| formula | space group | method | remark | spin polarization ratio at the Fermi energy (absolute value) [%] |
|---|---|---|---|---|
| TaU3O4H4 | P4/mmm, No. 123 | ML-r2SCAN+rVV10 | - | 0.6 |
| Co3Tm2Ho2 | R-3m, No. 166 | ML-r²SCAN | 4f moments left out | 0.0 |